Machine-learning estimates, not calculations

rhombohedral CaPdF6(11-20) covered by hexagonal BaNiO3(10-10)
functional: estimated r2SCAN+rVV10
work of separation (WoS): 0.9 J/m²

V(110) on MgCO3(10−14) (calcite structure)
functional: estimated r2SCAN+rVV10
remark: this method failed a lab check: a work of adhesion's change between two substrates
interfacial cleavage energy: 0.9 J/m²

Fm-3m K2O(111) on Cmc21 Rb2Se3(110)
functional: estimated r2SCAN+rVV10
work of separation (WoS): 0.4 J/m²

orthorhombic CaZrO3(001) covered by cubic Ca(100)
functional: estimated r2SCAN+rVV10
remark: this method failed a lab check: work of separation
work of separation (WoS): 1 J/m²

tetragonal CdSnAs2(110) covered by trigonal GeO2(01-11)
functional: estimated r2SCAN+rVV10
work of separation (WoS): 1.5 J/m²

P42/mnm CrO2(101) on Pnnm CrB4(100)
functional: estimated r2SCAN+rVV10
work of separation (WoS): 3.5 J/m²

trigonal BiPO4(10-10) covered by bct In(110)
functional: estimated r2SCAN+rVV10
remark: this method failed a lab check: work of separation
work of separation (WoS): 0.6 J/m²

cubic Pd13Te3(111) covered by hexagonal ScB2(10-11)
functional: estimated r2SCAN+rVV10
work of separation (WoS): 3.6 J/m²

cubic InP(110) covered by orthorhombic Zr3AlN(001)
functional: estimated r2SCAN+rVV10
remark: this method failed a lab check: work of separation
work of separation (WoS): 2.2 J/m²

P4/mmm MnPd(110) on I41/amd YPO4(100)
functional: estimated r2SCAN+rVV10
remark: this method failed a lab check: work of separation
work of separation (WoS): 0.8 J/m²

trigonal Ag2F(10-10) covered by cubic LaZn(100)
functional: estimated r2SCAN+rVV10
work of separation (WoS): 3.5 J/m²

cubic ThO2(110) covered by cubic TaC(100)
functional: estimated r2SCAN+rVV10
remark: this method failed a lab check: work of separation
work of separation (WoS): 1 J/m²